Estimated by a model fitted to DFT

Q: What does ML-estimated HSE06 give for a Ta–S defect pair (Ta(Hf)–S(O)) in monoclinic HZO (Pc) (atomically ordered alloy)?
A: The binding energy of the complex for S(O)[0] + Ta(Hf)[-1] -> (S(O)-Ta(Hf))[-1] (isolated defects minus complex) is 0.76 eV.

Q: What does ML-HSE06 give for Na on Hf's site next to Sr on Hf's site in monoclinic HfO2 (P21/c) (remark: shallow levels aren't counted)?
A: The acceptor ionization energy (0/-1) is 0.88 eV.

Task: estimate the estimated r2SCAN result for diffusion of interstitial Ca in bulk 2H-tungsten disulphide (q=+2).
Answer: migration barrier 1.41 eV

Q: What does estimated r2SCAN give for As migration by the interstitial mechanism in TiO2 (P42/mnm) (rutile, charge +1)?
A: The migration barrier is 0.84 eV.

Q: What does surrogate HSE06 give for diffusion of interstitial Cr in tetragonal stannous oxide (q=+3)?
A: The migration barrier is 0.99 eV.

Task: estimate the ML-HSE06 result for Sb on Zn's site next to Sc on Zn's site in wurtzite ZnO (P63mc).
Answer: binding energy of the complex for Sb(Zn)[+2] + Sc(Zn)[+1] -> (Sb(Zn)-Sc(Zn))[+3] (isolated defects minus complex) -0.84 eV

Task: estimate the estimated HSE06 result for a Ti–La defect pair (Ti(Si)–La(Si)) in beta-silicon nitride (P6_3/m) (remark: shallow levels aren't counted).
Answer: donor ionization energy (+1/0) 5.11 eV

Task: estimate the estimated HSE06 result for Bi migration by the interstitial mechanism in Y3Al5O12 (Ia-3d) (garnet, charge +3).
Answer: migration barrier 1.54 eV